Rough figures, taken from calculations and perturbed at random.

In the case of a bilayer with BiTeCl on top of InSe (remark: this method failed a lab check: barrier for holes), the barrier height for holes going from InSe to BiTeCl from approximate r²SCAN+rVV10 with HSE06 band edges is 0.6 eV.
Approximate r²SCAN+rVV10 with HSE06 band edges | a bilayer with SnS2 on top of HfNBr (remark: this method failed a lab check: barrier for holes) | barrier height for holes going from HfNBr to SnS2 | 0.2 eV
The approximate r²SCAN+rVV10 with HSE06 band edges barrier height for holes going from HfSe2 to Mo0.75W0.25S2 for a bilayer with Mo0.75W0.25S2 on top of HfSe2 (remark: this method failed a lab check: barrier for holes) is 0.43 eV.
With the approximate r²SCAN+rVV10 with HSE06 band edges functional, the barrier height for holes going from TeO2 to AlOCl for a bilayer with AlOCl on top of TeO2 (remark: this method failed a lab check: barrier for holes) works out to 3.0 eV.
Result for WSe2 on BiTeI (remark: this method failed a lab check: barrier for holes), approximate r²SCAN+rVV10 with HSE06 band edges level, barrier height for holes going from BiTeI to WSe2: -1.07 eV.
